Approximate values from a learned model (not simulated directly):

According to ML-hybrid DFT (HSE06), CoF3(10-10) surface (space group R-3c) (from the bulk band edges) has a VBM depth below vacuum of 11.70 eV. At the ML-r²SCAN+rVV10 with HSE06 band edges level, Pbam PbZrO3(100) on Fm-3m SrTe(100) shows a valence band offset of PbZrO3 with respect to SrTe of -0.97 eV. At the ML model of the study of a defect (r²SCAN+rVV10, against HSE06's band edges, with one trapped carrier's self-interaction removed) level, selenium replacing chlorine (Se_Cl) in Ca2LiNaCl6 (space group R3) (remark: further charges may be stable) shows a ΔE_f of the defect at midgap under optimal growth conditions for its formation of 1.37 eV. At the ML-r²SCAN with HSE06 band edges level, a nitrogen-on-indium antisite (N_In) in AlIn3N4 (space group P3m1) (in the growth environment that most promotes this defect) (remark: further charges may be stable) shows an E_form (E_F at midgap) of 4.32 eV.